README: all listed values are machine-learned estimates of what the stated method would give and should not be cited as calculations or measurements. Some random noise has been added.

In ML-predicted HSE06, the binding energy (separated minus paired, all defects neutral) associated with a defect pair in bulk 2H-MoS2 with O substituting for S next to a single Ru interstitial is 0.2 eV.
The interfacial segregation energy (energy at the preferred interface site, taking the semiconductor interior as zero) for amorphous PrYO3 on Ge(001) with a single C interstitial at the interface (remark: an idealized interface; a learned potential made the glass), according to ML-predicted r2SCAN, is -2.3 eV.
With the ML-predicted r2SCAN functional, the film-substrate work of separation (including relaxation, with the impurity remaining on the surface where it is more stable) for Ir(001)/rutile-type IrO2(101) with 7.5 O atoms per square nanometre between film and substrate (remark: not checked against measurements) works out to about 1.52 J/m².
Method: ML-predicted HSE06; property: pairing energy (isolated neutral defects minus neutral pair, positive if bound); structure: substitutional Ba on the Sn site adjacent to P at a site normally held by O in rutile SnO2; value: 3.9 eV.
Here the relaxed interfacial work of separation for a layer of Ir(001) on a substrate of ZrO2(-111) (baddeleyite structure) with O at a coverage of 2/3 ML sandwiched between them (remark: not checked against measurements) is given by ML-predicted r2SCAN as about 0.8 J/m2.
We consider the interface between Cr(110) and Pd2Si(10-11) (Fe2P structure) containing 3.5e14 atoms/cm² of B (remark: this method has passed no lab check, and failed one on pairs that react), for which the ML-predicted r2SCAN+rVV10 relaxed interfacial work of separation is 3.59 J/m².
For the Cd(0001)/tetragonal zirconia-type ZrO2(101) interface after the addition of F at 0.92 monolayer coverage (remark: not checked against measurements), ML-predicted r2SCAN gives the relaxed separation energy per unit area as 1.02 J/m².
Within the ML-predicted HSE06 approximation, the vacancy-dopant cluster binding energy (amount by which the neutral cluster lies below all its isolated neutral parts) for the vacancy-centred C2BeV cluster in Si (Fd-3m) takes the value 2.1 eV.
The ML-predicted HSE06 data give the defect-pair binding energy for the nearest-neighbour configuration of a vacant Si site and S at a site normally held by Ge in SiGe (F-43m) (remark: all defects neutral) as about 2.7 eV.
If ML-predicted r2SCAN is used for an interstitial Na atom at the interface that SiGe(110) forms with Er2Pt (relaxed from COD 1524412) (remark: an idealized interface), the resulting interfacial segregation energy (energy at the preferred interface site, taking the semiconductor interior as zero) is -1.0 eV.
Going by ML-predicted r2SCAN, the segregation energy (minimum dopant energy over interface sites minus its energy within the semiconductor) for interstitial B at the buried interface of YRh5-covered Si(110) (remark: an idealized interface) should be about -4.1 eV.
With ML-predicted HSE06, the defect binding energy (pair and separate parts all uncharged, positive means bound) for the Li-on-Ge substitution next to one Zn atom in place of a host Ge atom in SiGe is 1.28 eV.
Next is the Rh(001)/ThO2(111) (fluorite structure) interface with an amount of H equivalent to 0.87 ML (remark: not checked against measurements), where ML-predicted r2SCAN puts the work of adhesion (energy per area to part the interface into relaxed surfaces, leaving the impurity where the energy is lower) at 0.5 J/m2.
The ML-predicted HSE06 interstitial binding energy (relative to the existing neutral cluster and a distant neutral interstitial, positive if bound) for the complex formed when an interstitial Al atom joins the Sn2V cluster in Si is 4.0 eV.
